Calculated results with some random noise added

When the nearest-neighbour configuration of Mg at a site normally held by Hf and Sc on the Hf sublattice in HfZrO4 (Pc) (an ordered alloy) is calculated with approximate HSE06 (remark: the host may rearrange around Mg_Hf–Sc_Hf(+2); the host may rearrange around Mg_Hf(+1); a lower state of Mg_Hf(+1) may be missing; the host may rearrange around Sc_Hf(+1)), the pair binding energy for a Fermi level at the host's own trapped hole's level is 1.31 eV.
We ran approximate HSE06 on Sn in place of one In atom paired with interstitial H in bixbyite In2O3 and found that its binding energy at E_F = mid-gap is -0.45 eV.
We ran approximate r2SCAN on Mg migration by the interstitial mechanism in AlN (P63mc) (wurtzite, charge +2) and found that its migration barrier (within the (0 0 1) plane) is 2.18 eV.
When B substituting for Si and C substituting for N side by side in Si2N2O (Cmc21) is calculated with approximate HSE06 (remark: B_Si–C_N(+2) has rearranged away from the named sites; the host may rearrange around B_Si–C_N(+2); B_Si–C_N can rearrange into a lower defect), the ε(+2/0) referenced to the valence band edge is 1.2 eV.